| Crystal | Symmetry | Theory | Estimated bandgap [eV] |
|---|---|---|---|
| AuTlOS | P3̄1m, No. 162 | ML-r2SCAN | 0.08 |
| LaTi2 | C2/m | ML-r2SCAN | 0.00 |
| Rb₆Ge₂Pt₇S₆O₁₁ | P6̄2m, No. 189 | ML-r2SCAN | 0.86 |
| SrLaZn2Ge2 | P-3m1 | ML-r2SCAN | 0.00 |